Task: estimate the ML-DFT-HSE06 result for triclinic C10H13NaO9 in P-1.
Answer: electronic polarizability 23 Å³ per formula unit

Task: estimate the ML-DFT-r2SCAN result for monoclinic Sn2AgLa3 in C2/m.
Answer: absorption cross section per unit volume of a small sphere in water from 700 to 1350 nm 5.4 μm²/μm³

Task: estimate the ML-PBE0 result for monoclinic Ba7HoO16 in Cm (remark: 4f moments left out).
Answer: magnetization M 0.03 μ_B/atom

Q: What does ML-r2SCAN+rVV10 give for tetragonal Bi2Cr15Sb3Se40 in P4/mmm?
A: The DOS(E_F) (with SOC) is 0.31 per eV per atom.

Q: What does ML-r2SCAN+rVV10 give for Pnma CaTiO3(001) on P63/mmc LaSeF(10-12), fit 2?
A: The shortest interfacial contact distance is 2.2 Å.

Q: What does ML-DFT-r2SCAN give for hexagonal SnZnTa4N2 in P-6m2?
A: The cohesive energy is 6.3 eV atom⁻¹.

Q: What does ML-DFT-r2SCAN give for cubic MoHf3C4 in Pm-3m?
A: The V/N is 12 Å^3/atom.

Q: What does ML-r2SCAN+SOC give for orthorhombic Os2AgTl2NaF12 in Pmna?
A: The valence-band spin-splitting constant is 0.000 eV Å.

Task: estimate the ML-DFT-HSE06 result for monoclinic ZnCdSb4 in C2.
Answer: estimated direct band gap 1.1 eV

Q: What does ML-r2SCAN with HSE06's shift give for amorphous In54P46 oxide (remark: a learned potential made the glass; this method failed a lab check)?
A: The real part of the refractive index at 633 nm is 1.78.

Task: estimate the ML-r2SCAN+rVV10 result for silver (111) in contact with Co-terminated FeSi-type cobalt monosilicide (111) (remark: this method failed a lab check).
Answer: work of adhesion (lesser of the work of separation and twice the metal surface energy) 2.3 J/m²

Q: What does ML-r2SCAN+rVV10 with HSE06 band edges give for substitutional fluorine on the selenium site in trigonal In2TlSi3Se9 in P3m1 (in the growth that favours it most) (remark: further charges may be stable)?
A: The defect formation energy ΔH_D,q (q = -1, E_F = E_V) is 2.1 eV.